Machine-learning estimates, not calculations

formula & theory & remark & interfacial cleavage energy [J/m^2] \\
\hline
film of Cr(110) on Sr-ended SrZrO$_{3}$(010) & ML-estimated r2SCAN+rVV10 & this method failed a lab check: a work of adhesion's change between two substrates & 1.3 \\
film of Re(0001) on ε-TaN-type TaN(10−11) & ML-estimated r2SCAN+rVV10 & this method has passed no lab check, and failed one on pairs that react & 3.8 \\